Rough figures, taken from calculations and perturbed at random

crystal & space group & system & method & remark & result \\
\hline
m-HfO$_2$ & - & hafnium-site aluminum next to hafnium-site lanthanum (Al$_{\mathrm{Hf}}$–La$_{\mathrm{Hf}}$) & approximate DFT-HSE06 & the host may rearrange around Al_Hf–La_Hf(+1); a lower state of Al_Hf–La_Hf(+1) may be missing; the host may rearrange around Al_Hf(+1) & binding energy of the complex for Al$_{\mathrm{Hf}}$[+1] + La$_{\mathrm{Hf}}$[0] -> (Al$_{\mathrm{Hf}}$–La$_{\mathrm{Hf}}$)[+1] (energy released on pairing) 1.78 eV \\
alpha-Al$_2$O$_3$ & R$\bar{3}$c & aluminum-site hafnium next to aluminum-site yttrium (Hf$_{\mathrm{Al}}$–Y$_{\mathrm{Al}}$) & approximate DFT-HSE06 & - & binding energy of the complex for neutral pair from neutral constituents (energy released on pairing) 0.69 eV \\